These calculated values have been blurred a little, so none is exact.

For an interfacial Ga_Ge or Ga_Si defect in the Ge/Si(001) heterostructure (2D concentration of 1.69×10¹⁴ atoms per cm²), the transfer energy from bulk Si to bulk Ge at the approximate r2SCAN level of theory is -0.7 eV.
Q: What is the approximate r2SCAN partition energy E_part (in In0.25Ga0.75As − in GaAs) for B in place of Ga or In at the interface of In0.25Ga0.75As on GaAs(001) (1.56×10¹⁴ per cm²)? A: about -0.05 eV.
Applied to an interfacial C_Ge or C_Si defect in the Ge/Si(111) heterostructure (2D concentration of 1.95×10¹⁴ atoms per cm²), approximate r2SCAN gives the transfer energy from bulk Si to bulk Ge as about 0.26 eV.
At the approximate HSE06 level, the partition energy in Si0.5Ge0.5 relative to Si for As replacing Ge or Si at the interface between Si0.5Ge0.5 and the Si(110) substrate (2D concentration of 1.19×10¹⁴ atoms per cm²) (remark: the alloy is an ordered stand-in) is 0.07 eV.
For Al- or Ga-site Fe at the AlAs-on-GaAs(001) interface (2D concentration of 1.56×10¹⁴ atoms per cm²), the partition energy E_part (in AlAs − in GaAs) expected from approximate r2SCAN is about -0.03 eV.
Method: approximate HSE06; property: transfer energy from bulk Si to bulk Ge; structure: an interfacial S_Ge or S_Si defect in the Ge/Si(110) heterostructure (2D concentration of 1.59×10¹⁴ atoms per cm²); value: -0.37 eV.
With exchange and correlation described by approximate HSE06, the partition energy E_part (in AlAs − in GaAs) for F_i at the AlAs/GaAs(001) heterointerface (2D concentration of 1.56×10¹⁴ atoms per cm²) is about -0.7 eV.
The approximate r2SCAN result for the partitioning energy (bulk Si minus bulk Si0.75Ge0.25) of C in place of Ge or Si at the interface of Si on Si0.75Ge0.25(001) (1.66×10¹⁴ per cm²) (remark: the alloy is an ordered stand-in) is about -0.13 eV.
For reference, the approximate r2SCAN partition energy in Si0.75Ge0.25 relative to Si for interstitial F at the Si0.75Ge0.25/Si(001) interface (2D concentration of 1.69×10¹⁴ atoms per cm²) (remark: the alloy is an ordered stand-in) is -0.05 eV.
The approximate r2SCAN prediction for the partition energy in Si0.5Ge0.5 relative to Ge of Bi_Ge or Bi_Si at the Si0.5Ge0.5/Ge(001) heterointerface (2D concentration of 1.55×10¹⁴ atoms per cm²) (remark: the alloy is an ordered stand-in) is about -0.11 eV.
For Al- or Ga-site Sc at the AlN-on-GaN(0001) interface (2D concentration of 2.85×10¹⁴ atoms per cm²), the partition energy E_part (in AlN − in GaN) at the approximate r2SCAN level of theory is about -0.2 eV.
This section concerns Al- or Ga-site Mn at the AlN-on-GaN(0001) interface (2D concentration of 2.85×10¹⁴ atoms per cm²) (remark: a nearly equal site gives another shift), whose partition energy E_part (in AlN − in GaN) in approximate r2SCAN is about -0.08 eV.
The value we adopt for the approximate r2SCAN partition energy E_part (in In0.5Al0.5As − in InP) of Al- or In-site Si at the In0.5Al0.5As-on-InP(001) interface (2D concentration of 1.43×10¹⁴ atoms per cm²) is about 0.21 eV.
If you need the partition energy E_part (in In0.25Ga0.75As − in GaAs) for Ga- or In-site Mn at the In0.25Ga0.75As-on-GaAs(001) interface (2D concentration of 1.56×10¹⁴ atoms per cm²), approximate HSE06 gives -0.2 eV.
The partition energy E_part (in In0.5Al0.5As − in In0.5Ga0.5As) for an interfacial Mn impurity occupying the Al, Ga or In site in the In0.5Al0.5As-on-In0.5Ga0.5As(001) heterostructure (2D concentration of 1.44×10¹⁴ atoms per cm²), according to approximate HSE06, is about 0.07 eV.
Based on approximate r2SCAN, the partition energy E_part (in In0.5Al0.5As − in InP) for C in place of As or P at the interface of In0.5Al0.5As on InP(001) (1.43×10¹⁴ per cm²) is estimated at -0.3 eV.
The partition energy in Si0.5Ge0.5 relative to Si that approximate HSE06 assigns to interstitial Cl at the Si0.5Ge0.5/Si(110) interface (2D concentration of 1.19×10¹⁴ atoms per cm²) (remark: the alloy is an ordered stand-in) is about -0.26 eV.
